Estimates from a network trained on simulations

* a-Si19Al13.4Sr4.8O62.8: ML-r²SCAN+rVV10 (remark: a learned potential made the glass) density 2.78 g/cc
* amorphous Fe58P22Nb20: ML-DFT (r2SCAN) (remark: a learned potential made the glass) density 7.35 g/cc